KY4AuO8 [Cmmm]
functional: ML-DFT-r2SCAN
mean longitudinal polar phonon: 55.6 meV

SiH6C7S3N [P-1]
functional: ML-r2SCAN+rVV10 and r2SCAN
mean longitudinal polar phonon: 44.4 meV

Sn2SiSe6 [Pnma, no. 62]
functional: ML-r2SCAN+rVV10 and r2SCAN
mean longitudinal polar phonon: 20.4 meV

BiIrTe [P213]
functional: ML-DFT-r2SCAN
mean longitudinal polar phonon: 19.2 meV

ScAgTeSe [P21]
functional: ML-r2SCAN+rVV10 and r2SCAN
mean longitudinal polar phonon: 25.4 meV

Tm(SeO3)I [Pnma, no. 62]
functional: ML-DFT-r2SCAN
mean longitudinal polar phonon: 38.7 meV

Sr6Ca4Be9CdSe20 [P2_1/m, no. 11]
functional: ML-r2SCAN+rVV10 and r2SCAN
mean longitudinal polar phonon: 27.7 meV

RbLiAl8V2O18 [P-3m1, no. 164]
functional: ML-DFT-r2SCAN
mean longitudinal polar phonon: 74.1 meV

Ba2SnO4 [I4/mmm, no. 139]
functional: ML-DFT-r2SCAN
mean longitudinal polar phonon: 54.2 meV

RbY(SO3)Br2 [P-1, no. 2]
functional: ML-DFT-r2SCAN
mean longitudinal polar phonon: 25.7 meV

NaPa(AsO4)2 [I-4m2, no. 119]
functional: ML-DFT-r2SCAN
mean longitudinal polar phonon: 61.1 meV

Be2GeSiAs4 [I-4, no. 82]
functional: ML-DFT-r2SCAN
mean longitudinal polar phonon: 45.0 meV

RbCaBr3 [Pnma, no. 62]
functional: ML-r2SCAN+rVV10 and r2SCAN
mean longitudinal polar phonon: 19.0 meV

CdIn4Br6 [P4/mnc, no. 128]
functional: ML-r2SCAN+rVV10 and r2SCAN
mean longitudinal polar phonon: 13.4 meV

Ba3BiO7 [Cmcm, no. 63]
functional: ML-DFT-r2SCAN
mean longitudinal polar phonon: 38.8 meV

C17H11BrN2 [P-1, no. 2]
functional: ML-r2SCAN+rVV10 and r2SCAN
mean longitudinal polar phonon: 35.6 meV